# Learned estimates of DFT results for possibly hypothetical materials

Cs3SbSe4 in Pnma, Va_Sb; ML-r2SCAN+rVV10 with HSE06 band edges (remark: further charges may be stable); acceptor ionization energy (0/1−) 1.62 eV
C3OS2 in Cc, Va_C^{×}, C-rich; ML-r2SCAN meta-GGA; defect formation enthalpy ΔH_f 0.20 eV
interface of In0.1875Ga0.8125As0.5625P0.4375 with Si0.59375Ge0.3125Sn0.09375 (substrate: Si(001)); ML-HSE06+SOC (remark: this method failed a lab check); electron barrier from In0.1875Ga0.8125As0.5625P0.4375 into Si0.59375Ge0.3125Sn0.09375 -0.28 eV
Pu15Ga9Cu10Rh6 in P4/mmm, (103) surface; ML-r2SCAN meta-GGA; surface energy per unit area 1.29 J/m^2
amorphous Ge43Si8Se49; ML-r2SCAN with HSE06's shift (remark: a learned potential made the glass; this method failed a lab check); predicted Tauc gap energy E_T 0.90 eV
NbPd2 in P63/mmc, Va_Pd^{×}, Pd-rich; ML-r2SCAN meta-GGA; defect formation enthalpy ΔH_f 1.96 eV
MnRu4Al in Pmma, (001) surface; ML-r2SCAN meta-GGA; surface energy per unit area 2.30 J/m^2
interface of Si0.6875Ge0.25Sn0.0625 with Si0.5Ge0.5 (substrate: Si0.75Ge0.25(110)); ML-HSE06+SOC (remark: this method failed a lab check); hole barrier from Si0.6875Ge0.25Sn0.0625 into Si0.5Ge0.5 -0.02 eV
a-Y2O3-SiO2 (molar ratio 58.7:41.3); ML-r2SCAN meta-GGA (remark: a learned potential made the glass); form. energy -3.47 eV/atom
interface of ZnS0.0625Te0.9375 with In0.125Al0.6875Ga0.1875Sb (substrate: InAs0.9375Sb0.0625(001)); ML-HSE06+SOC (remark: this method failed a lab check); hole barrier from ZnS0.0625Te0.9375 into In0.125Al0.6875Ga0.1875Sb -0.53 eV
Nb3Ir/AlGaAs2 (001) Schottky junction; ML-r2SCAN with HSE06 band edges (remark: this method failed a lab check); electron barrier height 0.84 eV
YMg6Cu6 in Immm; ML-r2SCAN meta-GGA; E_f -0.10 eV/atom
tetragonal Hf5Te4 (110)/cubic C (111) stack; ML-r2SCAN+rVV10 with HSE06 band edges (remark: this method failed a lab check); electron barrier height 4.05 eV
Mn23B3C3 (11-20) surface in R3m; ML-r2SCAN meta-GGA; work function φ 4.02 eV
Zr2NaS in P63/mmc; ML-r2SCAN meta-GGA; intrinsic resistivity at 300 K 45.4 uOhm cm
a-Si0.31C0.1N0.34H0.25 (ρ = 2.465 g/cm³); ML-r2SCAN+rVV10 (remark: a learned potential made the glass); energy of formation from the elements -0.62 eV/atom